# Estimates from a network trained on simulations (not calculations)

Task: estimate the ML-r2SCAN meta-GGA result for Sc₃Ni₂In₃ (P6̄2m, #189).
Answer: plasma energy 4.1 eV

Q: What does ML-r2SCAN meta-GGA give for Li5Sc3NiGe7Ir3 (P4mm)?
A: The plasma energy is 3.8 eV.

Q: What does ML-r2SCAN meta-GGA give for Lu₂HfPt₂ (P4/mbm, #127)?
A: The plasma energy is 3.1 eV.

Task: estimate the ML-r2SCAN meta-GGA result for Y₂CuNi₈ (C2/m, #12).
Answer: plasma energy 3.0 eV

Task: estimate the ML-r2SCAN meta-GGA result for SrRhRu₂ (R3m, #160).
Answer: plasma energy 4.7 eV

Q: What does ML-r2SCAN meta-GGA give for Sc₂Zn₁₀Cu₅Pt₃ (P4/mmm, #123)?
A: The plasma energy is 4.7 eV.

Task: estimate the ML-r2SCAN meta-GGA result for Ni₄Cu₄Zn (I4/mmm, #139).
Answer: plasma energy 5.2 eV

Task: estimate the ML-r2SCAN meta-GGA result for LaFe₃Al₉ (C2/m, #12).
Answer: plasma energy 3.1 eV